Rough figures, taken from calculations and perturbed at random

[approximate HSE06] zinc-blende SiC, O at a site normally held by C paired with a vacancy left by a missing Si atom at nearest-neighbour distance (remark: v_Si can rearrange into a lower defect): binding energy (attraction positive) for O_C(+2) + v_Si(-1) → O_C–v_Si(+1) = 3.68 eV
[approximate HSE06] bixbyite Y2O3, nearest-neighbour configuration of a single Ge atom replacing Y and a vacancy left by a missing Y atom (remark: Ge_Y–v_Y(-4) may not be converged): energy lowering upon pairing, Ge_Y(-1) + v_Y(-3) → Ge_Y–v_Y(-4) = -0.41 eV
[approximate r2SCAN] zinc-blende GaP, Ru_i(0), unpaired electrons: 2: long-range migration barrier (in all three dimensions) = 0.65 eV
[approximate HSE06] α-Al2O3, Mg_Al substitutional defect adjacent to N substituting for O (remark: Mg_Al–N_O(-2) is lower with its parts further apart): thermodynamic -1/-2 level above the valence band = 3.88 eV
[approximate HSE06] wurtzite AlN (space group P63mc), Zn on Al's site next to a vacancy of Al (remark: Zn_Al–v_Al(+1) can rearrange into a lower defect; Zn_Al–v_Al can rearrange into a lower defect): thermodynamic charge transition level (+1/0) from the valence band = 0.11 eV
[approximate HSE06] zinc-blende AlAs (space group F-43m), Be on Al's site next to a vacancy of Al (remark: Be_Al–v_Al can rearrange into a lower defect): CBM-referenced depth of ε(-3/-4) = 0.63 eV
[approximate HSE06] HfO2 (space group Pca21), complex of N at an O site and Ta at a Hf site: binding energy (positive if they attract) (N_O(0) + Ta_Hf(+1) → N_O–Ta_Hf(+1)) = 0.04 eV
[approximate HSE06] InGaZnO4 (space group P2/m), nearest-neighbour configuration of substitutional Al on the Zn site and an extra F atom between lattice sites, an ordered alloy (remark: the host may rearrange around Al_Zn–F_i(+1); F_i can rearrange into a lower defect): pair binding energy for a Fermi level at the valence band's top = -0.43 eV
[approximate HSE06] wurtzite BeO, nearest-neighbour configuration of substitutional F on the O site and a vacancy left by a missing O atom: transition level below conduction band (0/-1) = 2.08 eV
[approximate HSE06] Hf0.5Zr0.5O2 in hafnia's polar orthorhombic form, with Hf and Zr in alternate (001) planes, substitutional Ga on the Hf sublattice beside Al replacing a Zr atom (remark: the host may rearrange around Al_Zr–Ga_Hf(+1); the host may rearrange around Al_Zr–Ga_Hf(0)): transition level above valence band (+1/0) = 0.81 eV
[approximate r2SCAN] Si (space group Fd-3m), +1 state of interstitially diffusing Fe, diamond-cubic, unpaired electrons: 3 (remark: The lowest form's or the saddle's largest moves, in the smaller cell and then in HSE06, add up to over 0.8 Å, so HSE06's value is less sure): hopping barrier for long-range diffusion (in all three dimensions) = 0.88 eV
[approximate r2SCAN] Cu2O, Ag on interstitial sites, q = 0, cuprite, unpaired electrons: 1 (remark: The search reached its limit of time before it had tried every likely hop, so a lower path is likelier than usual; The lowest form's or the saddle's largest moves, in the smaller cell and then in HSE06, add up to over 0.8 Å, so HSE06's value is less sure): migration barrier (in all three dimensions) = 0.72 eV